{"compound": "Pb3RuRh2Mg3", "space_group": "#189", "method": "ML-DFT (r2SCAN)", "interband contribution to ε_2 at 0.5 eV": 63}